Machine-learning estimates, not calculations

Fm-3m HfB12(110) on R-3m RbHoSe2(10-14) by ML-r²SCAN+rVV10 (remark: this method failed a lab check: work of separation) => work of separation 1.3 J/m²
cubic PbS(110) covered by rhombohedral Al2O3(0001) by ML-r²SCAN+rVV10 => work of separation 1 J/m²
P6422 TaSi2(10-10) on C2/m CuAl(001) by ML-r²SCAN+rVV10 => work of separation 3.3 J/m²
P-6m2 WC(10-10) on P63mc AlN(10-10) by ML-r²SCAN+rVV10 (remark: this method failed a lab check: work of separation) => work of separation 2.2 J/m²
C2/m CoGe(001) on R-3m SrCN2(01-12) by ML-r²SCAN+rVV10 (remark: this method failed a lab check: work of separation) => work of separation 1.2 J/m²
cubic La2O3(110) covered by hexagonal PdTe(10-10) by ML-r²SCAN+rVV10 (remark: this method failed a lab check: work of separation) => work of separation 0.8 J/m²
cubic V3Ge(111) covered by trigonal SiTe2(0001) by ML-r²SCAN+rVV10 => work of separation 3.4 J/m²
rhombohedral Bi(01-12) covered by hexagonal PtSn(10-11) by ML-r²SCAN+rVV10 => work of separation 1.8 J/m²
Ir(001) deposited on Mo2C(110) (ζ-Fe2N structure) by ML-r²SCAN+rVV10 (remark: this method has passed no lab check, and failed one on pairs that react) => work of separation 5.4 J/m²
rhombohedral SnSb2Te4(0001) covered by tetragonal TiH2(101) by ML-r²SCAN+rVV10 (remark: this method failed a lab check: work of separation) => work of separation 0.6 J/m²
Pna21 ZnSiN2(010) on Pmc21 InGaN2(010) [wurtzite (10-10)] by ML-r²SCAN+rVV10 => work of separation 2.1 J/m²
K(110) deposited on Mo2N(100) (anti-anatase structure) by ML-r²SCAN+rVV10 (remark: this method has passed no lab check, and failed one on pairs that react) => work of separation 0.9 J/m²
cubic Y3Al5O12(110) covered by pyrite-type PtAs2(110) by ML-r²SCAN+rVV10 => work of separation 1.3 J/m²
orthorhombic Ru5Si3(110) covered by cubic ScAl3(110) by ML-r²SCAN+rVV10 => work of separation 4.3 J/m²
P63/mmc AuSn(10-10) on P42/mnm RuO2(101) by ML-r²SCAN+rVV10 => work of separation 1.3 J/m²
CrSi2-type NbGe2(0001) covered by tetragonal MoSi2(101) by ML-r²SCAN+rVV10 => work of separation 3.1 J/m²
W(110) deposited on WB(110) (α-MoB structure) by ML-r²SCAN+rVV10 (remark: this method has passed no lab check, and failed one on pairs that react) => work of separation 5 J/m²
tetragonal SrGa4(101) covered by hexagonal Mg(0001) by ML-r²SCAN+rVV10 => work of separation 1.4 J/m²
Imm2 Cu2SnTe3(121) on Cmcm CsCuO(110) by ML-r²SCAN+rVV10 (remark: this method failed a lab check: work of separation) => work of separation 0.5 J/m²
bct In(110) covered by hexagonal NbSe2(0001) by ML-r²SCAN+rVV10 => work of separation 0.8 J/m²
Pm-3m CoAl(111) on R-3m YOF(0001) by ML-r²SCAN+rVV10 (remark: this method failed a lab check: work of separation) => work of separation 1.2 J/m²
tetragonal CuAu(101) covered by hexagonal Mo2GaC(10-10) by ML-r²SCAN+rVV10 => work of separation 1.9 J/m²
orthorhombic Ni2Si(100) covered by cubic LaPb3(110) by ML-r²SCAN+rVV10 => work of separation 2.4 J/m²
orthorhombic V6Si5(011) covered by CrB-type TaB(010) by ML-r²SCAN+rVV10 => work of separation 4.8 J/m²